Surrogate-model predictions

ML-predicted r2SCAN+rVV10 gives fluorite-type PtIn2(110) on a cubic Laves phase ZrW2(110) substrate a W_sep of 3.4 J m-2.

ML-predicted r2SCAN+rVV10 gives the wurtzite-structured GaN(10−10)/Li(110) interface (remark: this method failed its lab check) a W_sep of 1.8 J m-2.

ML-predicted r2SCAN+rVV10 gives K(110) on YVO4(110) (zircon structure) (remark: this method failed a lab check: a work of adhesion's change between two substrates) a W_sep of 0.7 J m-2.

ML-predicted r2SCAN+rVV10 gives cubic ScSb(100) on a tetragonal Zr3Te(110) substrate a W_sep of 2.2 J m-2.

ML-predicted r2SCAN+rVV10 gives L12 Ni3Si(111) on a corundum-type Cr2O3(0001) substrate (remark: this method failed a lab check: work of separation) a W_sep of 1.9 J m-2.

ML-predicted r2SCAN+rVV10 predicts that orthorhombic Li2PdO2(001) on an orthorhombic LiC(101) substrate has a W_sep of 0.9 J m-2.

ML-predicted r2SCAN+rVV10 predicts that P-3m1 HfS2(0001) on R-3m Ca2Pt3O8(0001) has a W_sep of 0.6 J m-2.

ML-predicted r2SCAN+rVV10 predicts that hexagonal Mg(10-10) on an orthorhombic Rb2PtS2(013) substrate (remark: this method failed a lab check: work of separation) has a W_sep of 0.8 J m-2.